Approximate values: calculated results with some random noise added.

In approximate HSE06 + SOC, the hole barrier from the first layer into the second associated with GaAs/Al0.625Ga0.375As0.9375P0.0625 on GaAs(001) is about 0.49 eV.
Q: What is the approximate HSE06 + SOC hole barrier from the first layer into the second for Si0.84375Ge0.15625/Si0.59375Ge0.40625 on Si(001)? A: -0.26 eV.
The hole barrier from the first layer into the second obtained with approximate HSE06 + SOC for Al0.375Ga0.625As0.875P0.125/Al0.125Ga0.875As on GaAs(001) is about -0.1 eV.
Checked the approximate HSE06 + SOC hole barrier from the first layer into the second for the InAs/In0.625Al0.375As0.8125Sb0.1875 heterojunction, pseudomorphic on GaSb(001) and got about 0.0 eV.
In the case of the BiLuO3/LaScO3 heterojunction, pseudomorphic on BiLuO3(001), the hole barrier from the first layer into the second from approximate dielectric-dependent hybrid + SOC is about 0.88 eV.
For reference, the approximate dielectric-dependent hybrid + SOC hole barrier from the first layer into the second for β-AlIn0.25Ga0.75O3/β-In0.25Ga1.75O3 on β-In0.25Ga1.75O3(010) (remark: this method failed a lab check: barrier for holes) is -0.1 eV.
Based on approximate HSE06 + SOC, the hole barrier from the first layer into the second for In0.6875Al0.3125As0.875P0.125/In0.9375Al0.0625As0.25P0.75 on GaSb(001) is estimated at about 0.07 eV.
[approximate dielectric-dependent hybrid + SOC] The hole barrier from the first layer into the second for the PbGe0.75Zr0.25O3/PbTiO3 heterojunction, pseudomorphic on GdScO3(001) is about -0.32 eV.
Evaluating the hole barrier from the first layer into the second for the Al0.125In0.875As/AlSb0.8125As0.1875 heterojunction, pseudomorphic on GaSb(001) with approximate HSE06 + SOC gives -0.17 eV.
The predicted hole barrier from the first layer into the second for the β-AlGa0.5In0.5O3/β-Ga1.75In0.25O3 heterojunction, pseudomorphic on β-Ga2O3(001) (remark: this method failed a lab check: barrier for holes), using approximate dielectric-dependent hybrid + SOC, is 0.1 eV.
The approximate HSE06 + SOC value of the hole barrier from the first layer into the second for the Al0.3125Ga0.6875As0.4375Sb0.5625/Al0.5625In0.4375As heterojunction, pseudomorphic on InP(001) is about 0.79 eV.
Our approximate dielectric-dependent hybrid + SOC estimate of the hole barrier from the first layer into the second for the β-Ga2O3/β-Al0.5In0.25Ga1.25O3 heterojunction, pseudomorphic on β-Al0.5In0.25Ga1.25O3(−201) (remark: this method failed a lab check: barrier for holes) is -0.17 eV.
Evaluating the hole barrier from the first layer into the second for the Pb0.5Ba0.5TiO3/Y0.5Bi0.5Al0.25Sc0.75O3 heterojunction, pseudomorphic on LSAT(001) with approximate dielectric-dependent hybrid + SOC gives -0.20 eV.
The approximate HSE06 + SOC hole barrier from the first layer into the second for Si0.3125Ge0.6875/Ge0.90625Sn0.09375 on Ge(110) is -0.4 eV.
At the approximate HSE06 + SOC level, the hole barrier from the first layer into the second for the In0.25Al0.625Ga0.125As/AlP0.8125As0.1875 heterojunction, pseudomorphic on GaAs(001) is about 0.51 eV.
